These calculated values have been blurred a little, so none is exact

{"compound": "wurtzite AlN", "space_group": "P63mc", "system": "Zr on Al's site next to a vacancy of N", "method": "approximate HSE06", "association energy for Zr_Al(0) + v_N(0) → Zr_Al–v_N(0) [eV]": 2.59}
{"compound": "wurtzite GaN", "space_group": "P63mc", "system": "zinc substituting for gallium paired with a Li_i interstitial", "method": "approximate HSE06", "Fermi-level-dependent binding energy at the valence band's top [eV]": 0.57}
{"compound": "monoclinic HfO2", "system": "S_O substitutional defect adjacent to Sn on the Hf sublattice", "method": "approximate HSE06", "remark": "a level of S_O–Sn_Hf may be missing", "equilibrium binding energy at mid-gap [eV]": 0.64}
{"compound": "beta-Ga2O3", "space_group": "C2/m", "system": "single Ti atom replacing Ga directly beside a vacancy on the O sublattice", "method": "approximate HSE06", "fixed-charge binding energy for Ti_Ga(+1) + v_O(0) → Ti_Ga–v_O(+1) [eV]": -0.1}